Output of a DFT surrogate (not first-principles results)

We ran ML-r²SCAN on Sr4Nb5O15 (strontium niobium oxide) in No. 12 and found that its electron-phonon resistivity at 300 K is 18.8 μΩ-cm.

When Li3AsOSe3 in No. 36 is calculated with ML-r²SCAN, the electronic contribution to the dielectric constant is 4.72.

We ran ML-r²SCAN with HSE06's shift on amorphous Zn13.1Si12.1W9.3O65.4 (remark: a learned potential made the glass; this method failed a lab check) and found that its estimated E_g (Tauc) is 4.48 eV.

When hexagonal ZnO(11-20) on top of hexagonal WSe2(0001) is calculated with ML-r²SCAN+rVV10 with HSE06 band edges, the valence band offset of the film with respect to the substrate is -1.45 eV.

We ran ML-r²SCAN on Y3Zn3IrCu2 intermetallic in No. 189 and found that its Drude plasma frequency is 3.79 eV.

When In0.125Al0.6875Ga0.1875P/InP on AlAs0.9375Sb0.0625(001) is calculated with ML-HSE06 with spin–orbit coupling (remark: this method failed a lab check), the conduction band offset of the second layer with respect to the first layer is -0.08 eV.

When Gd2Ti4O11 (gadolinium titanium oxide) in No. 15 is calculated with ML-r²SCAN, the electron effective mass is 8.0 m₀.

When Ta3CrSb6O24 in No. 202 is calculated with ML-r²SCAN, the electron effective mass is 0.61 m₀.

We ran ML-r²SCAN on Ti2Sb2O in No. 123 and found that its G-modulus is 21.6 GPa.

We ran ML-r²SCAN+rVV10 with HSE06 band edges on R-3c TeO3(01-12) on Fm-3m RbBr(100) and found that its valence band offset of the film with respect to the substrate is -2.06 eV.

When antimony on a lattice site (Sb_Ge) in Ge (germanium) in No. 194 is calculated with ML-HSE (remark: further charges may be stable), the trap level E_t − E_v (+1/0) is 0.49 eV.

When the Mn_Sn + Sn_Mn antisite pair in Rh2MnSn intermetallic in No. 225 (charge: 0) is calculated with ML-r²SCAN, the formation energy of a pair of neighbouring anti-site defects is 1.21 eV.

When C16H15N3O5 in No. 2 is calculated with ML-r²SCAN+rVV10, the effective mass of a hole (m*_h) is 10.0 m₀.

We ran ML-r²SCAN+rVV10 on amorphous yttrium-tellurium-selenium (6 at.% Y, 55 at.% Te and 39 at.% Se) (remark: a learned potential made the glass) and found that its mass density ρ_m is 5.27 g/cm³.

We ran ML-r²SCAN+rVV10 on an orthorhombic IrGe(001)/tetragonal SnF4(001) junction (remark: this method failed a lab check) and found that its interfacial work of separation is 0.49 J m-2.

We ran ML-HSE on a vacant oxygen site (Va_O) in Ti(SO4)2 (titanium disulfate) in No. 65 (remark: further charges may be stable) and found that its trap level E_t − E_v (0/-1) is 3.11 eV.